Y2CoOs3Ge4 (C222), neutral Y vacancy, Y-rich
functional: ML-r2SCAN meta-GGA
formation energy: 4.59 eV

a-Ga2O3-Al2O3-SnO2 (molar ratio 56.2:22.3:21.4)
functional: ML-r2SCAN meta-GGA
remark: a learned potential made the glass
static relative permittivity: 11.1

MoNBr3 (2L)
functional: ML-r²SCAN+rVV10
remark: this method failed a lab check
energy per unit area required to separate the layers: 0.184 J m-2

amorphous Al2O3-doped SiO2 (11.1 mol% Al2O3)
functional: ML-r2SCAN meta-GGA
remark: a learned potential made the glass
E_form: -2.93 eV/atom

Ba0.5Pb0.5SnO3/SrGeO3 on Ba0.5Sr0.5TiO3(001)
functional: an ML model of a dielectric-dependent hybrid + spin-orbit coupling
remark: this method failed a lab check
valence band discontinuity ΔE_v (positive if higher in the first layer): 0.03 eV

amorphous Si54Zr46 oxide
functional: ML-r2SCAN meta-GGA
remark: a learned potential made the glass
static relative permittivity: 9.7

Nb2Co3In (P4/mmm)
functional: ML-r2SCAN meta-GGA
bulk modulus: 162 GPa

Ag2InTiS4 (I-4), substitutional Sn impurity at the In site (Sn(In))
functional: ML-HSE06 hybrid DFT
remark: further charges may be stable
(+1/0) thermodynamic transition level above the valence band edge: 0.85 eV

a-Te58Ta23Se19
functional: ML-r²SCAN+rVV10
remark: a learned potential made the glass
density ρ: 6.57 g/cm3

body-centered cubic wolfram, dilute-limit Sb incorporation
functional: ML-r2SCAN meta-GGA
dissolution energy from the elemental solute: 2.21 eV

TiGa5Ir5Ru (Pmm2)
functional: ML-r2SCAN meta-GGA
estimated E_g: 0.00 eV

Sr3Ti4W16N28 (P-43m)
functional: ML-r2SCAN meta-GGA
elastic shear modulus: 112 GPa

Na3CaOF3 (Pm-3m)
functional: ML-HSE06 hybrid DFT
estimated E_g: 4.07 eV

Pt3Ga/ZnO(10-10)
functional: ML-r2SCAN meta-GGA
interfacial energy: 1.07 J m-2

a-Ta2O5-TiO2-Bi2O3 (molar ratio 46.2:46.2:7.7)
functional: ML-r²SCAN+rVV10
remark: a learned potential made the glass
density ρ: 6.88 g/cm3

LiAlHf2N4 (Pc)
functional: ML-HSE06 hybrid DFT
estimated E_g: 3.75 eV

TiAl(101)/ScN(001) (rock salt type)
functional: ML-r²SCAN+rVV10 with HSE06 band edges
electron Schottky barrier: -0.49 eV

Ti4NbSiAs3 (Pm)
functional: ML-r2SCAN meta-GGA
estimated E_g: 0.00 eV

Pb2Nb2O7 (Fd-3m)
functional: ML-r2SCAN meta-GGA
CBM effective mass: 0.84 mₑ

SrPd2Ag4 (I4/mmm)
functional: ML-r2SCAN meta-GGA
ħω_p: 4.73 eV

K2(SH)F (P21/m), (10-1) slab, from the bulk band edges
functional: ML-HSE06 hybrid DFT
ionization potential: 4.87 eV

AlAsSb (Sb content 25%)/Si heterojunction, pseudomorphic on InP(001)
functional: ML-HSE06 + spin-orbit coupling
remark: this method failed a lab check
conduction band discontinuity ΔE_c (positive if higher in the second layer): -0.75 eV

DyTi2Ge (I-42m), (100) surface
functional: ML-r²SCAN+rVV10
surface energy: 1.69 J m-2

InSiNi10Ru6 (Pnma)
functional: ML-r2SCAN meta-GGA
plasma energy ħω_p (r2SCAN): 2.64 eV

KAgIn2Se4 (I-4)
functional: ML-r2SCAN meta-GGA
estimated E_g: 0.97 eV

Sr3Ca3Ga3Si6N7 (C222)
functional: ML-GW (G0W0 from HSE06)
estimated E_g: 0.83 eV

Ge0.8Al0.2O1.9/monolayer WS2 gate stack
functional: ML-r²SCAN with hybrid band edges
remark: a learned potential made the glass; this method failed a lab check
electron tunneling barrier: 0.46 eV

TaCo5Te2 (I4/mmm), (001) slab
functional: ML-r2SCAN meta-GGA
E_vac − E_F: 4.26 eV

V2Cr2PdRuRh2 (P2/m)
functional: ML-r2SCAN meta-GGA
estimated E_g: 0.00 eV

Mg(CN)2 (P-43m), vacant N site (Va(N))
functional: ML-HSE06 hybrid DFT
remark: further charges may be stable
(+1/0) thermodynamic transition level above the valence band edge: 3.82 eV

Sn2TiO6 (P2/m)
functional: ML-HSE06 hybrid DFT
formation enthalpy: -2.16 eV/atom

Y3HfSbCuSi4 (Pm), (20-1) slab
functional: ML-r2SCAN meta-GGA
surface energy: 1.17 J m-2